Ca₃Ga₂Si₃O₁₂ [Cm] was studied in ML-r2SCAN meta-GGA, where its valence-band Fröhlich constant equals 8.
ZrIr₉Sn₂ [P4/mmm] was studied in ML-r2SCAN meta-GGA, where its reflectivity for light of wavelength 450 nm equals 58 %.